Approximate values from a learned model for known or invented materials

ML-r2SCAN with HSE06 band edges run on Ga₃AlN₄ [Cm], substitutional silicon on the aluminum site (remark: further charges may be stable) finished: E(-/0) - E_VBM = 4.04 eV
ML-r2SCAN+rVV10 with HSE06 band edges run on AgZnGaTe₃ [Cm], substitutional lithium on the zinc site (remark: further charges may be stable) finished: E(-/0) - E_VBM = 0.04 eV
ML-r2SCAN with HSE06 band edges run on LiCuS [R3̄m], substitutional chlorine on the sulfur site (remark: further charges may be stable) finished: E(-/0) - E_VBM = 1.96 eV
ML-r2SCAN with HSE06 band edges run on Cu₂CdSiTe₂S₂ [Fmm2], substitutional nitrogen on the sulfur site (remark: further charges may be stable) finished: E(-/0) - E_VBM = 0.09 eV
ML-HSE run on Zn₂SnSiAs₄ [I4̄], substitutional aluminum on the silicon site (remark: further charges may be stable) finished: E(-/0) - E_VBM = 0.02 eV
ML-r2SCAN with HSE06 band edges run on NdBe₂BN₃H [P6̄2c], vacant neodymium site (remark: further charges may be stable; 4f levels left out) finished: E(-/0) - E_VBM = 0.84 eV
ML-HSE run on TePd₆PtS₈ [P4₂/m], palladium self-interstitial (remark: further charges may be stable) finished: E(-/0) - E_VBM = 0.93 eV
ML-DD-RSH-CAM run on MgSb₂ [Pna2₁], vacant antimony site (remark: further charges may be stable) finished: E(-/0) - E_VBM = 0.86 eV
ML-r2SCAN with HSE06 band edges run on GaNbO₄ (gallium orthoniobate) [C2/m], substitutional nickel on the gallium site (remark: further charges may be stable) finished: E(-/0) - E_VBM = 1.98 eV
ML-DD-RSH-CAM run on Ca2V2O7 [P-1], interstitial Ca (remark: further charges may be stable) finished: E(-/0) - E_VBM = 5.14 eV
ML-DD-RSH-CAM run on AgInTeS [Cc], substitutional bromine on the sulfur site (remark: further charges may be stable) finished: E(-/0) - E_VBM = 1.52 eV
ML-DD-RSH-CAM run on Li5IrO4 [C2/m], O vacancy (remark: further charges may be stable) finished: E(-/0) - E_VBM = 2.92 eV
ML-HSE run on CaSc₂TiO₆ [R3], substitutional manganese on the scandium site (remark: further charges may be stable) finished: E(-/0) - E_VBM = 3.13 eV
ML-DD-RSH-CAM run on HoTaO₄ (holmium orthotantalate) [C2/c], substitutional tungsten on the tantalum site (remark: further charges may be stable; 4f levels left out) finished: E(-/0) - E_VBM = 5.08 eV
ML-r2SCAN+rVV10 with HSE06 band edges run on Cs2UTe4 [C2/c], Cs vacancy (remark: further charges may be stable) finished: E(-/0) - E_VBM = 0.24 eV
ML-r2SCAN+rVV10 with HSE06 band edges run on CsSmSnS₄ [P2₁2₁2₁], substitutional chlorine on the sulfur site (remark: further charges may be stable; 4f levels left out) finished: E(-/0) - E_VBM = 2.22 eV
ML-DD-RSH-CAM run on BaYAgSe₃ [Cmcm], vacant silver site (remark: further charges may be stable) finished: E(-/0) - E_VBM = 0.05 eV
ML-r2SCAN with HSE06 band edges run on CaZrV₂O₈ [I4̄m2], substitutional nitrogen on the oxygen site (remark: further charges may be stable) finished: E(-/0) - E_VBM = 1.98 eV
ML-r2SCAN+rVV10 with HSE06 band edges run on BaCuScTe₂Se [Cmcm], substitutional potassium on the barium site (remark: further charges may be stable) finished: E(-/0) - E_VBM = 0.00 eV
ML-HSE run on Bi₂O₃ (bismuth trioxide) [R3̄], vacant oxygen site (remark: further charges may be stable) finished: E(-/0) - E_VBM = 2.93 eV
ML-r2SCAN with HSE06 band edges run on BaPt₂Se₄ [P2₁/m], substitutional chlorine on the selenium site (remark: further charges may be stable) finished: E(-/0) - E_VBM = 1.12 eV
ML-r2SCAN with HSE06 band edges run on Mg₅CdO₆ [C2/m], substitutional nitrogen on the oxygen site (remark: further charges may be stable) finished: E(-/0) - E_VBM = 1.90 eV
ML-r2SCAN with HSE06 band edges run on GaP [P63mc], Mg on Ga's site (remark: further charges may be stable) finished: E(-/0) - E_VBM = 0.05 eV
ML-HSE run on Ag₂CdThTe₂Se₂ [C2], vacant silver site (remark: further charges may be stable) finished: E(-/0) - E_VBM = 0.04 eV
ML-DD-RSH-CAM run on Y₅ScN₆ [C2/m], substitutional aluminum on the scandium site (remark: further charges may be stable) finished: E(-/0) - E_VBM = 1.52 eV
ML-HSE run on Mg₂HgZnTe₄ [I4̄], substitutional potassium on the magnesium site (remark: further charges may be stable) finished: E(-/0) - E_VBM = 0.37 eV
ML-HSE run on Ca₃Ga₂As₄ [C2/c], vacant arsenic site (remark: further charges may be stable) finished: E(-/0) - E_VBM = 0.57 eV
ML-HSE run on Li₄P₂S₆ (lithium hexathiohypodiphosphate) [P3̄m1], substitutional nitrogen on the sulfur site (remark: further charges may be stable) finished: E(-/0) - E_VBM = 0.61 eV
ML-DD-RSH-CAM run on Mg₃WN₄ [Pmn2₁], nitrogen self-interstitial (remark: further charges may be stable) finished: E(-/0) - E_VBM = 3.47 eV
ML-r2SCAN+rVV10 with HSE06 band edges run on Ag₂MgSiSe₄ [I4̄2m], substitutional boron on the magnesium site (remark: further charges may be stable) finished: E(-/0) - E_VBM = 1.47 eV
ML-r2SCAN with HSE06 band edges run on HfSn7O16 [Immm], In on Sn's site (remark: further charges may be stable) finished: E(-/0) - E_VBM = 0.73 eV
ML-HSE run on Ca₃V₂O₈ (tricalcium divanadate) [Fddd], vacant oxygen site (remark: further charges may be stable) finished: E(-/0) - E_VBM = 4.83 eV